# Approximate values from a learned model (not simulated directly)

Task: estimate the ML-r2SCAN+U and HSE06 result for the rubidium iron oxide Rb2FeO4 [Pnma].
Answer: ε_s 7